Calculated results with some random noise added

Formula & System & Method & Remark & (-1/-2) level measured from the valence band maximum [eV] \\
\hline
polar orthorhombic HfO2 & carbon in place of one oxygen atom next to magnesium replacing a hafnium atom & approximate HSE06 & C_O–Mg_Hf(-2) has rearranged away from the named sites; the host may rearrange around C_O–Mg_Hf(-2) & 3.36 \\